Machine-learning estimates, not calculations

compound, symmetry, system, functional, result
YOF, -, "interstitial La atom [+3], rhombohedral", estimated r2SCAN, activation energy for migration 2.53 eV
HfO2, Pca21, "Te in interstitial configuration with charge 0, polar orthorhombic", ML-estimated r2SCAN, long-range migration barrier 1.1 eV
fcc Ni, -, vacancy-assisted Ru on Ni sites (with V_Ni), ML-predicted r2SCAN, energy barrier for diffusion (excluding formation) 1.44 eV
GeO2, -, "diffusing Mo interstitials [+2], α-quartz", estimated r2SCAN, migration enthalpy 1 eV
θ-Al2O3, -, C interstitial in the +4 charge state, ML-HSE06, diffusion barrier 1.73 eV
Y3Al5O12, -, "diffusing Zr interstitials [+4], garnet", surrogate r2SCAN, activation energy for migration 1.52 eV
CaF2, Fm-3m, "S atom at an interstitial site in the +2 charge state, fluorite-type", ML-HSE06, migration barrier 1.35 eV
SiC, P63mc, "Sr_C–V_C complex [0], 4H", estimated r2SCAN, energy barrier for diffusion (excluding formation) 4.6 eV